Approximate values from a learned model (not first-principles results).

film of cubic NiAl(111) on orthorhombic Ag2O3(010) by ML-r2SCAN+rVV10 with HSE06 band edges (remark: this method failed a lab check) → electron Schottky barrier 0.20 eV
film of monoclinic TaTe2(20-1) on cubic NaCl(100) by ML-r2SCAN+rVV10 with HSE06 band edges (remark: this method failed a lab check) → electron Schottky barrier 4.02 eV
film of hexagonal Ti5Si3(10-10) on rhombohedral TeO3(11-20) by ML-r2SCAN+rVV10 with HSE06 band edges (remark: this method failed a lab check) → electron Schottky barrier -0.28 eV
film of cubic Pt(111) on orthorhombic Ta3N5(001) by ML-r2SCAN+rVV10 with HSE06 band edges (remark: this method failed a lab check) → electron Schottky barrier 0.85 eV
film of hexagonal Ti2GaN(10-10) on cubic CaTe(100) by ML-r2SCAN+rVV10 with HSE06 band edges (remark: this method failed a lab check) → electron Schottky barrier 0.61 eV
film of tetragonal Ta5Ge3(110) on tetragonal CdSnAs2(110) by ML-r2SCAN+rVV10 with HSE06 band edges (remark: this method failed a lab check) → electron Schottky barrier -0.28 eV
film of cubic Au(100) on monoclinic Ba3As14(010) by ML-r2SCAN+rVV10 with HSE06 band edges (remark: this method failed a lab check) → electron Schottky barrier 0.81 eV
film of orthorhombic Mo2C(010) on trigonal GeO2(10-11) by ML-r2SCAN+rVV10 with HSE06 band edges (remark: this method failed a lab check) → electron Schottky barrier 0.60 eV
film of hexagonal Ru(10-10) on cubic TlCl(100) by ML-r2SCAN+rVV10 with HSE06 band edges (remark: this method failed a lab check) → electron Schottky barrier 0.41 eV
Cmcm TiSi2(021) on P63/mmc MoTe2(0001) by ML-r2SCAN+rVV10 with HSE06 band edges (remark: this method failed a lab check) → electron Schottky barrier 0.52 eV
film of cubic Cu15Si4(100) on trigonal SnSe2(0001) by ML-r2SCAN+rVV10 with HSE06 band edges (remark: this method failed a lab check) → electron Schottky barrier 0.19 eV
film of cubic Pt(110) on cubic Gd2Ti2O7(110) by ML-r2SCAN+rVV10 with HSE06 band edges (remark: this method failed a lab check; 4f levels left out) → electron Schottky barrier 1.34 eV
film of trigonal SiTe2(0001) on orthorhombic InGaN2(100) [wurtzite (11-20)] by ML-r2SCAN+rVV10 with HSE06 band edges (remark: this method failed a lab check) → electron Schottky barrier 0.74 eV
film of hexagonal WC(11-20) on cubic IrSb3(110) by ML-r2SCAN+rVV10 with HSE06 band edges (remark: this method failed a lab check) → electron Schottky barrier 0.68 eV
film of cubic Ag(110) on rhombohedral InGaZnO4(11-20) by ML-r2SCAN+rVV10 with HSE06 band edges (remark: this method failed a lab check) → electron Schottky barrier 0.35 eV
film of cubic LaB6(111) on tetragonal HgCdTe2(001) [zincblende (100)] by ML-r2SCAN+rVV10 with HSE06 band edges (remark: this method failed a lab check) → electron Schottky barrier -0.32 eV
Pnma SrRuO3(010) on Imma SiB3(110) by ML-r2SCAN+rVV10 with HSE06 band edges (remark: this method failed a lab check) → electron Schottky barrier 1.18 eV
film of orthorhombic Cu2GeTe3(010) on tetragonal CuAlTe2(110) by ML-r2SCAN+rVV10 with HSE06 band edges (remark: this method failed a lab check) → electron Schottky barrier 1.52 eV
film of cubic Co(100) on cubic ZnS(110) by ML-r2SCAN+rVV10 with HSE06 band edges (remark: this method failed a lab check) → electron Schottky barrier 1.23 eV
P63/mmc La(0001) on P42/mnm SnO2(100) by ML-r2SCAN+rVV10 with HSE06 band edges (remark: this method failed a lab check) → electron Schottky barrier -0.74 eV
Pm-3m FeNi3(100) on Cmc21 SrBi2Ta2O9(100) by ML-r2SCAN+rVV10 with HSE06 band edges (remark: this method failed a lab check) → electron Schottky barrier 0.91 eV
film of hexagonal Nb4AlC3(0001) on rhombohedral Ga3PO7(11-20), lattice match 2 by ML-r2SCAN+rVV10 with HSE06 band edges (remark: this method failed a lab check) → electron Schottky barrier 0.92 eV
film of hexagonal YCu5(0001) on 6H SiC(0001)B by ML-r2SCAN+rVV10 with HSE06 band edges (remark: this method failed a lab check) → electron Schottky barrier 1.13 eV
film of rhombohedral Sb(0001) on monoclinic ZrO2(110) by ML-r2SCAN+rVV10 with HSE06 band edges (remark: this method failed a lab check) → electron Schottky barrier 2.42 eV
film of cubic Al(110) on triclinic HfZrO4(001) [baddeleyite (001)] by ML-r2SCAN+rVV10 with HSE06 band edges (remark: this method failed a lab check) → electron Schottky barrier 0.96 eV
Cmcm Hf3AlN(010) on I4/mmm Sr3Ti2O7(001), fit 2 by ML-r2SCAN+rVV10 with HSE06 band edges (remark: this method failed a lab check) → electron Schottky barrier -0.08 eV
film of cubic CoAl(110) on hexagonal Ba4Ta2O9(10-10), lattice match 2 by ML-r2SCAN+rVV10 with HSE06 band edges (remark: this method failed a lab check) → electron Schottky barrier 3.39 eV
I41md NbAs(001) on Fm-3m NaBr(100) by ML-r2SCAN+rVV10 with HSE06 band edges (remark: this method failed a lab check) → electron Schottky barrier 0.60 eV
film of tetragonal NbRu(110) on rhombohedral B6As(10-11) by ML-r2SCAN+rVV10 with HSE06 band edges (remark: this method failed a lab check) → electron Schottky barrier 1.38 eV
film of cubic TiTc(100) on orthorhombic TlI(010) by ML-r2SCAN+rVV10 with HSE06 band edges (remark: this method failed a lab check) → electron Schottky barrier 0.61 eV
film of orthorhombic Cu3Al(100) on orthorhombic BiCuS2(001) by ML-r2SCAN+rVV10 with HSE06 band edges (remark: this method failed a lab check) → electron Schottky barrier 0.00 eV
Fm-3m Pt(110) on P4/nmm Bi2OS2(001) by ML-r2SCAN+rVV10 with HSE06 band edges (remark: this method failed a lab check) → electron Schottky barrier -0.14 eV